Task: estimate the ML-r2SCAN+rVV10 with HSE06 band edges result for the NiAl(110)–single-layer arsenene interface (remark: this method failed a lab check).
Answer: electron injection barrier 0.66 eV

Task: estimate the ML-HSE06 hybrid DFT result for monoclinic Ni2In2MnS6 (10-1) (C2/m, monoclinic) (from the bulk band edges).
Answer: ionization energy 5.81 eV

Task: estimate the ML-r2SCAN meta-GGA result for monoclinic Bi4SeS5 (C2/m, monoclinic).
Answer: mean κ_lat at room temperature with no phonon–isotope scattering (r2SCAN phonon BTE) 1.31 W/mK

Task: estimate the ML-r2SCAN meta-GGA result for crystalline HfW on amorphous ZrO2 with 2 O/nm² between them (remark: a learned potential made the glass; this method failed a lab check).
Answer: effective gate work function φ_m,eff 3.67 eV

Task: estimate the ML-r2SCAN meta-GGA result for tetragonal Sc2MgLa2NaSi6 (112) (I-4m2, tetragonal).
Answer: vacuum work function 3.48 eV

Q: What does ML-r2SCAN meta-GGA give for triclinic VAg2KO4 (P-1, triclinic)?
A: The high-frequency dielectric constant is 4.19.

Q: What does ML-r2SCAN, quasi-harmonic to first order give for ScTi3N4 (Cmmm)?
A: The α_V/3 at room temperature (r2SCAN) is 7.3 ppm/°C.

Task: estimate the ML-r2SCAN meta-GGA result for orthorhombic Au3Pd3Sn3Ni6Ga2La5 (Cmmm, orthorhombic).
Answer: bulk modulus B_0 105 GPa

Q: What does ML-r2SCAN+rVV10 give for the As_Si + Si_As antisite pair in monoclinic Na5SiAs3 (P21/c, monoclinic) (charge: 0)?
A: The close anti-site pair energy is 2.26 eV.

Q: What does ML-r2SCAN meta-GGA give for monoclinic Ga2Au3Cu4 (C2/m, monoclinic)?
A: The predicted band-gap energy is 0.00 eV.

Task: estimate the ML-r2SCAN meta-GGA result for a neutral missing O atom in monoclinic C10H20N2O8 (Pc, monoclinic) (under oxygen-rich conditions).
Answer: energy of formation 2.79 eV

Q: What does ML-r2SCAN+rVV10 give for the Ti(10-11)–single-layer Sb2Te3 interface?
A: The unrelaxed work of adhesion is 4.44 J/m2.

Q: What does ML-r2SCAN+rVV10 with HSE06 band edges give for TiAl(101) on YTaO4(−111) (M′-fergusonite structure)?
A: The electron injection barrier is 1.32 eV.

Q: What does ML-r2SCAN+U+rVV10 give for monoclinic MnLi2Rb2Cl6 (C2/m, monoclinic)?
A: The electron effective mass is 7.4 m₀.

Task: estimate the ML-HSE06 with spin–orbit coupling result for the interface of InAlAs (In content 43.75%) with In0.5Al0.0625Ga0.4375Sb, coherently strained to (001)-oriented GaSb (remark: this method failed a lab check).
Answer: conduction band offset ΔE_c (positive if lower in In0.4375Al0.5625As) 0.22 eV

Task: estimate the ML-r2SCAN meta-GGA result for K2Sr2(CO3)3 (R3).
Answer: electron effective mass 0.69 m₀

Q: What does ML-HSE06 hybrid DFT give for vanadium incorporated on the Mg sublattice in cubic potassium trifluoromagnesate (Pm-3m, cubic) (remark: further charges may be stable)?
A: The (−/0) charge transition level above the VBM is 8.41 eV.

Q: What does ML-r2SCAN meta-GGA give for tetragonal ZnBeLi2P2 (I-42d, tetragonal)?
A: The predicted band-gap energy is 1.51 eV.

Q: What does ML-r2SCAN+rVV10 give for GaPHCl (P-3m1)?
A: The electron effective mass is 0.32 m₀.

Q: What does ML-r2SCAN+rVV10 with HSE06 band edges give for I-43m Ca4Al6O13(100) with a Pm-3m Mg3NF3(100) overlayer?
A: The valence band offset ΔE_v (positive if lower in Ca4Al6O13) is 1.57 eV.

Task: estimate the ML-r2SCAN+U result for tetragonal MnBa2O4 (112) (I4/mmm, tetragonal) (from the bulk band edges).
Answer: ionization energy 4.22 eV

Q: What does ML-r2SCAN meta-GGA give for monoclinic Sn6O13 (131) (C2/m, monoclinic)?
A: The γ_surf is 1.24 J/m2.

Q: What does ML-r2SCAN meta-GGA give for tetragonal Zn3Li4S5 (P42/mcm, tetragonal)?
A: The total (electronic + ionic) dielectric constant is 10.0.

Q: What does an ML model of a dielectric-dependent hybrid with spin–orbit coupling give for LaGa0.75Sc0.25O3/LaScO3 on KTaO3(001) (remark: this method failed a lab check)?
A: The conduction band offset ΔE_c (positive if lower in LaGa0.75Sc0.25O3) is -0.10 eV.

Q: What does ML-r2SCAN with HSE06's shift give for non-crystalline SiO2–B2O3–Al2O3 (59.2 mol% SiO2, 28.2 mol% B2O3, 12.7 mol% Al2O3) (remark: a learned potential made the glass; this method failed a lab check)?
A: The predicted Tauc-plot optical bandgap is 7.44 eV.

Q: What does ML-r2SCAN meta-GGA give for Na3BeZn2P3 (Cmcm)?
A: The total (electronic + ionic) dielectric constant is 14.5.

Q: What does ML-r2SCAN meta-GGA give for BeH2 (Pnma)?
A: The predicted band-gap energy is 5.66 eV.

Task: estimate the ML-r2SCAN meta-GGA result for ZnReTc3Ag3Au2 (Cmmm).
Answer: plasma frequency 4.36 eV

Task: estimate the ML-r2SCAN with HSE06's shift result for non-crystalline Ge29Te14Se57 (at.%) (remark: a learned potential made the glass; this method failed a lab check).
Answer: predicted Tauc-plot optical bandgap 1.33 eV

Q: What does ML-r2SCAN meta-GGA give for rhombohedral Zn2Cr2N (R-3m, rhombohedral)?
A: The formation energy per atom is -0.26 eV/atom.

Q: What does an ML model of a dielectric-dependent hybrid with spin–orbit coupling give for the interface of β-(Al0.75In0.25)2O3 with β-(Al0.625Ga0.375)2O3, coherently strained to (010)-oriented β-Al0.25Ga1.75O3 (remark: this method failed a lab check)?
A: The conduction band offset ΔE_c (positive if lower in β-Al1.5In0.5O3) is 0.53 eV.

Task: estimate the ML-r2SCAN meta-GGA result for rhombohedral TiRa4O6 (R-3c, rhombohedral).
Answer: electron effective mass 1.48 m₀